crystal & symmetry & theory & result \\
\hline
C7H5ClO3 & #14 & ML-r2SCAN+rVV10 & hole mass 5.9 mₑ \\
ScV2Ni2WO10 & P-3m1 & ML-r2SCAN+U & hole mass 5.9 mₑ \\
Zn2ZrGeN4 & P2 & ML-HSE06 with spin-orbit coupling where it matters, averaged at 300 K, over all directions & ⟨mh*⟩ (HSE06) 1.42 mₑ \\
Hf7ThO16 & #147 & ML-r2SCAN meta-GGA & hole mass 2.78 mₑ \\